# Approximate values from a learned model for real and hypothetical materials

We ran ML-r2SCAN on triclinic As2 La1 Sb1 in P1 and found that its phonon free energy at 50 K is 21.5 meV per atom.
We ran ML-r2SCAN on ZrGaAgTeS in P4/nmm and found that its phonon free energy at 50 K is 24.7 meV per atom.
We ran ML-r2SCAN+U on trigonal Ag1 F6 Fe1 Pd1 in P312 and found that its phonon free energy at 50 K is 44.3 meV per atom.
When cubic Al1 Rh1 Ta1 in F$\bar{4}$3m is calculated with ML-r2SCAN, the phonon free energy at 50 K is 35.8 meV per atom.
We ran ML-r2SCAN+U on orthorhombic Co2 O5 Y2 in Pnma and found that its phonon free energy at 50 K is 56.7 meV per atom.
When trigonal Mg5 Nb2 O15 Pt3 in P3 is calculated with ML-r2SCAN+U, the phonon free energy at 50 K is 71.1 meV per atom.
We ran ML-r2SCAN+rVV10 on monoclinic As1 F3 O1 in P2$_{1}$/c and found that its phonon free energy at 50 K is 70.1 meV per atom.
We ran ML-r2SCAN on cubic Ga1 Na6 O8 in Fm$\bar{3}$m and found that its phonon free energy at 50 K is 55.2 meV per atom.
We ran ML-r2SCAN on Cs3Bi2Te9O20F5 in Fdd2 and found that its phonon free energy at 50 K is 51.9 meV per atom.
We ran ML-r2SCAN+U on triclinic Ge2 In1 Ni1 O6 in P$\bar{1}$ and found that its phonon free energy at 50 K is 69.4 meV per atom.
When rhombohedral Cs1 O8 Rb1 Re2 in R$\bar{3}$m is calculated with ML-r2SCAN, the phonon free energy at 50 K is 62.1 meV per atom.
We ran ML-r2SCAN+U on triclinic Cd1 F6 Mo1 in P$\bar{1}$ and found that its phonon free energy at 50 K is 47.5 meV per atom.
We ran ML-r2SCAN+U on monoclinic Ca2 O12 Sr1 Ti4 Zr2 in Cc and found that its phonon free energy at 50 K is 60.9 meV per atom.
We ran ML-r2SCAN+rVV10 on tetragonal O2 Pu2 Sr5 in P4/mmm and found that its phonon free energy at 50 K is 23.0 meV per atom.
We ran ML-r2SCAN on rhombohedral Ge5 Li6 in R$\bar{3}$c and found that its phonon free energy at 50 K is 38.8 meV per atom.
We ran ML-r2SCAN on trigonal Al1 H1 Ra1 Sn1 in P3m1 and found that its phonon free energy at 50 K is 63.8 meV per atom.
We ran ML-r2SCAN on monoclinic Bi1 Nb1 O4 in C2/c and found that its phonon free energy at 50 K is 59.8 meV per atom.
We ran ML-r2SCAN+rVV10 on triclinic Ag2 P8 Pt1 in P$\bar{1}$ and found that its phonon free energy at 50 K is 47.7 meV per atom.
We ran ML-r2SCAN on orthorhombic La2 O7 Rh1 Ta1 in Imma and found that its phonon free energy at 50 K is 61.5 meV per atom.
When orthorhombic I1 Se1 Y1 in Pmmn is calculated with ML-r2SCAN+rVV10, the phonon free energy at 50 K is 20.4 meV per atom.
When hexagonal Sr1 Zr1 in P6$_{3}$/mmc is calculated with ML-r2SCAN+rVV10, the phonon free energy at 50 K is 18.4 meV per atom.
We ran ML-r2SCAN on orthorhombic Ca2 Ge1 Se4 in Pnma and found that its phonon free energy at 50 K is 27.6 meV per atom.
When orthorhombic Ca1 Ge1 S2 in Pmc2$_{1}$ is calculated with ML-r2SCAN, the phonon free energy at 50 K is 34.1 meV per atom.
We ran ML-r2SCAN on NaBi(CO3)2 in C2/c and found that its phonon free energy at 50 K is 96.2 meV per atom.